Q: What does ML-r2SCAN with HSE06 band edges give for AlP(001) contacted by TaPt2 (remark: this method failed a lab check)?
A: The Schottky barrier height for electrons is 0.79 eV.

Q: What does ML-r2SCAN with HSE06 band edges give for c-BN(110) contacted by YPd3 (remark: this method failed a lab check)?
A: The Schottky barrier height for electrons is 2.48 eV.